Estimates, from a fitted model

# ML-estimated highest optical mode frequency [cm⁻¹]; ML-estimated modulus of compression [GPa]; ML-estimated formation enthalpy [eV/atom]
Ho3AgC, 350 86 -0.48
EuFeS3, 370 63 -1.34
Pb0.4Si0.24Sn0.16In0.2Te, 280 29.4 -0.31
AgFePHO5, 2100 91 -1.70
Li16Ta2O0.7Te0.3N8, 840 76 -0.99
BrCuRe, 260 39.9 -0.23
K2Rb3Br5, 120 14.2 -2.03
EuMnSi4N7, 1100 181 -1.29
Zn5CdSe, 230 59 -0.23
In1.01Cu0.17Se2.83, 250 29.8 -0.45
Gd0.1Yb0.9AsO4, 920 128 -2.62
Cd3C3S10 (P21), 1200 28.2 -0.25
LuGeN, 620 123 -1.19
Zr0.162Hf0.648Se2 (P-3m1), 250 36.8 -1.36
Cr4Sb2O9, 750 123 -2.04
C2GeHf4Si, 600 179 -0.91
Rb2OsF6, 610 24.5 -2.49
K3LiCr2O8, 960 29.5 -2.08
BaCo2Se3, 260 39.8 -0.94
Na2ErO3, 530 83 -2.67
InAu2, 150 103 -0.16
SmCr4O8, 730 193 -2.68